Please note that all values here are machine-learned estimates of the indicated method's results, not actual calculations or measurements. Some random noise has been added.

For the Ru(0001)/Si-ended La2SiO5(010) (X1 oxyorthosilicate structure) boundary decorated with S impurities at 8.1e14 cm⁻² (remark: this method failed a lab check: a work of adhesion's change between two substrates), the work of adhesion (energy per area to part the interface into relaxed surfaces, leaving the impurity where the energy is lower) at the ML-estimated r2SCAN+rVV10 level of theory is 0.46 J/m2.
Here the neutral-state binding energy for the nearest-neighbour pair of a single Ti atom replacing Mo and substitutional Na on the Mo site in monolayer MoSe2 is given by ML-estimated HSE06 as about 0.7 eV.
When In(101) on β-YF3-type YF3(010) with 3/4 ML of S where the two meet (remark: this method failed a lab check: a work of adhesion's change between two substrates) is treated with ML-estimated r2SCAN+rVV10, the interfacial work of separation (both surfaces relaxed, impurity retained by the one that binds it more strongly) is 0.2 J/m².
For YB2(10-11) (aluminium diboride structure) coated with NiAl(110), with B at a coverage of 0.56 ML at the boundary (remark: this method has passed no lab check, and failed one on pairs that react), ML-estimated r2SCAN+rVV10 gives the work of separation (relaxed separated slabs minus the joined interface, per unit area, with the impurity on its preferred side) as 2.6 J/m2.
The ML-estimated r2SCAN number for the interface segregation energy (lowest-energy interface site minus semiconductor bulk site) of an interstitial Nb atom placed at the Hf5Ga3-on-Si(001) interface (remark: an idealized interface) is about -2.9 eV.
If ML-estimated HSE06 is used for the 1NN complex of the Al adatom with an extra Pd atom on the monolayer in monolayer WSe2, the resulting association energy (energy released on pairing, with all species neutral) is 2.4 eV.
The ML-estimated HSE06 prediction for the stepwise interstitial binding energy of the defect in silicon made by adding interstitial Ta to a vacancy decorated with three Al on adjacent substitutional sites (remark: all defects neutral) is about 2.0 eV.
Note on Ag(001) on delafossite-type PdCoO2(01-12) with a sheet density of 9.3e14 B atoms per cm² between them (remark: this method has passed no lab check, and failed one on pairs that react): relaxed separation work (lower of the values for leaving the impurity on the film or on the substrate) with ML-estimated r2SCAN+rVV10 is about 0.7 J/m2.
System: Be occupying one Si site and the Se_Si substitutional defect in adjacent positions in the Si lattice; functional: ML-estimated HSE06; neutral-pair binding energy: 2.58 eV.
